Machine-learning estimates for materials that may not exist:

ML-r2SCAN run on KGaAl2S5 (space group Pmmn, no. 59), temperature: 300 finished: mean lattice thermal conductivity with one isotope of each element at 300 K by the Boltzmann equation in r2SCAN = 1.4 W/(m K)
ML-r2SCAN+rVV10 run on Al6Si3TeSe2 (space group R32) finished: mean lattice thermal conductivity with one isotope of each element at 300 K by the Boltzmann equation in r2SCAN = 15 W/(m K)
ML-r2SCAN+rVV10 run on Fr2GaBiO4 (space group P1, no. 1) finished: mean lattice thermal conductivity with one isotope of each element at 300 K by the Boltzmann equation in r2SCAN = 0.8 W/(m K)
ML-r2SCAN+rVV10 run on Fr2LiVS4 (space group Fddd), at 300 K finished: isotopically pure lattice thermal conductivity = 0.6 W/(m K)